Estimates, from a fitted model

Take the ML-estimated lowest direct gap of Si2CdBeP4 to be 2.38 eV.